Estimated by a model fitted to DFT

- C2/m As2Te3(100) on I4/m Ba2CaWO6(101): estimated r2SCAN+rVV10 work of separation (WoS) 0.45 J/m2
- CsBr(110) (Pm-3m) with a NbN(100) (Fm-3m) overlayer: estimated r2SCAN+rVV10 (remark: this method failed a lab check: work of separation) work of separation (WoS) 0.46 J/m2
- I4/mmm TiGa3(001) on Pm-3m Ti3AlC(100): estimated r2SCAN+rVV10 work of separation (WoS) 3.18 J/m2
- CaS(100) (Fm-3m) with a CuInSe2(110) (I-42d) overlayer: estimated r2SCAN+rVV10 work of separation (WoS) 0.56 J/m2
- MgCN2(01-12) (R-3m) with a Nb3S4(10-10) (P63/m) overlayer: estimated r2SCAN+rVV10 (remark: this method failed a lab check: work of separation) work of separation (WoS) 0.86 J/m2
- La(0001) (P63/mmc) with a MoSi2(001) (I4/mmm) overlayer: estimated r2SCAN+rVV10 work of separation (WoS) 3.37 J/m2
- Ba3P2O8(0001) (R-3m) with a PrCd(110) (Pm-3m) overlayer: estimated r2SCAN+rVV10 (remark: this method failed a lab check: work of separation) work of separation (WoS) 0.47 J/m2
- R-3 CrCl3(0001) on Pnma GdAlO3(110): estimated r2SCAN+rVV10 work of separation (WoS) 0.5 J/m2